Machine-learning estimates, not calculations

We ran ML-estimated r2SCAN+rVV10 on Tl (0001) on MgPd (100) and found that its work of separation W_sep is 2.23 J m-2.
We ran ML-estimated r2SCAN+rVV10 on P6/mmm TaB2(10-11) on P-4m2 InGaSb2(001) [zincblende (100)] (remark: this method failed a lab check: work of separation) and found that its work of separation W_sep is 1.74 J m-2.
We ran ML-estimated r2SCAN+rVV10 on HfSi (110) on HgCdTe2 (112) [zincblende (110)] (remark: this method failed a lab check: work of separation) and found that its work of separation W_sep is 1.16 J m-2.
When V2GaC (0001) on Ca2Ge (001) is calculated with ML-estimated r2SCAN+rVV10 (remark: this method failed a lab check: work of separation), the work of separation W_sep is 2.2 J m-2.
We ran ML-estimated r2SCAN+rVV10 on Nb5Se4 (100) on YNi2 (100) and found that its work of separation W_sep is 1.57 J m-2.
We ran ML-estimated r2SCAN+rVV10 on Sr3P2O8 (0001) on La4Ti3O12 (0001) and found that its work of separation W_sep is 1.66 J m-2.
When YPO4 (100) on InSe (0001) (P63/mmc) is calculated with ML-estimated r2SCAN+rVV10, the work of separation W_sep is 0.28 J m-2.
We ran ML-estimated r2SCAN+rVV10 on Pm-3m HfRu(110) on R-3m MgAl2Se4(0001) (remark: this method failed a lab check: work of separation) and found that its work of separation W_sep is 0.82 J m-2.